Estimates, from a fitted model

Columns: ML-estimated highest phonon frequency ω_max [cm⁻¹]; ML-estimated hardness [GPa]; ML-estimated Debye temperature θ_D [K]; ML-estimated volume per atom [Å³]
Fe3BiB4O12: 1289 8.7 497 10.17
Eu3W2: 168 1.64 147 28.7
Cs0.7Rb0.3I: 75.6 0.171 122 47.5
Cu(Bi19O29)2: 621 3.19 232 16.57
KFe(SeO4)2: 946 3.45 312 14.76
RuSeBr: 304 3.42 202 21.8
NiS1.69Se0.31: 461 6.6 386 15.86
Li2.37Mn3Ni0.63O8 (P4332, No. 212): 657 7.7 544 9.63
Sr0.25K0.75O2: 1004 1.68 265 16.94
PrBi2O: 311 2.02 164 25.9
Sb2Cr4O9 (Pbcn): 751 10.6 481 11.68
NbRu0.893Co0.047 (Fm-3m, No. 225): 241 5.6 358 15.66
Ca0.9Yb0.1B6: 1320 25.9 785 10.19
TbAg2Ge2: 272 2.26 277 19.40
Cd0.3Zn0.7Se: 224 1.27 238 24.2
Cs2Mn(SO4)2: 1200 1.92 274 16.86
NaGe2O2: 667 3.66 320 16.88
Mg3S4: 421 2.89 420 19.86
Ba2CoNiOsS8: 447 3.31 246 21.7
Sr2CoSi2O6.92Ge0.08: 1023 6.4 463 13.93
Se2PtCl: 276 1.32 182 22.5
TlDyTe2: 135 1.30 156 33.7
SrTaS3: 391 3.24 230 21.8
Hg0.75Zn0.25Se: 209 0.63 167 26.9